Surrogate-model predictions for materials that may not exist (not first-principles results):

Task: estimate the ML-r2SCAN result for tetragonal Sr2Cu3GaGe4(110) surface [P-4m2, #115].
Answer: surface energy 0.91 J/m²

Task: estimate the ML-r2SCAN result for InGa2YS6 [C2/c] (remark: without LO-TO splitting).
Answer: top optical phonon 392 cm⁻¹